* Pt3In on AlGaAs2(001): ML-r2SCAN with HSE06 band edges (remark: this method failed a lab check) electron barrier 0.97 eV
* ordered BiTe0.5Se2.5(10-1) surface in P21/m, from the bulk band edges: ML-r2SCAN ionization energy 5.32 eV
* BeAlBO4 in Pnma, interstitial B: ML-HSE06 (remark: further charges may be stable) transition level above valence band (+1/0) 5.40 eV
* Ta(110) in contact with ZnF2(100): ML-r2SCAN+rVV10 with HSE06 band edges electron barrier 1.31 eV
* Ba0.5Sr0.5HfO3/SrSnO3 on SrTiO3(001): an ML model of a dielectric-dependent hybrid + SOC (remark: this method failed a lab check) hole barrier from the first layer into the second 0.37 eV
* NiGe(101)/BiOBr(001): ML-r2SCAN+rVV10 with HSE06 band edges (remark: this method failed a lab check) electron barrier -0.41 eV
* CuGa3As2Se2 in P-4m2, substitutional Tb impurity at the Cu site, in the growth that favours it most: ML-r2SCAN with HSE06 band edges (remark: further charges may be stable) formation energy with Fermi level in mid gap 2.20 eV
* amorphous Ge43S15Se42: ML-r2SCAN+rVV10 (remark: a learned potential made the glass) formation energy -0.17 eV/atom
* La3MnSn10C3 in R3m: ML-r2SCAN shear modulus 29.8 GPa
* LaNiGeSi in Cmcm: ML-r2SCAN plasma frequency 4.25 eV
* scandium in P6/mmm, Sc diffusion via vacancies, path: the easiest: ML-r2SCAN on a learned potential's paths migration barrier 0.56 eV
* monolayer WSSe (S side down) on TaN(110): ML-r2SCAN+rVV10 with HSE06 band edges (remark: this method failed a lab check) electron barrier 0.46 eV